{"compound": "TlMnNaI6", "space_group": "P312, #149", "method": "ML-r2SCAN+U+rVV10 shifted to the HSE06 gap", "ordinary index no at 589 nm (E ⊥ c)": 2.4}
{"compound": "Bi2SeF4", "space_group": "R-3m, #166", "method": "ML-r2SCAN+U shifted to the HSE06 gap", "ordinary index no at 589 nm (E ⊥ c)": 2.6}
{"compound": "ScFe(SeO3)(SeO4)", "space_group": "R-3m", "method": "ML-r2SCAN+U shifted to the HSE06 gap", "ordinary index no at 589 nm (E ⊥ c)": 2.1}
{"compound": "RbBa2Au3As2", "space_group": "R-3m, #166", "method": "ML-r2SCAN+rVV10 shifted to the HSE06 gap", "ordinary index no at 589 nm (E ⊥ c)": 4.3}